The ML-estimated Debye temperature of NiBaSb has a value of 195 K.